Estimated by a model fitted to DFT

[surrogate r2SCAN+rVV10] cubic Xe(110)/cubic BaF2(110) stack: work of separation W_sep = 0.16 J m⁻²